tetragonal Rb$_{2}$MgSnTe$_{4}$(100) slab in I-42m by ML-r²SCAN+rVV10 -> surface energy γ 0.31 J/m^2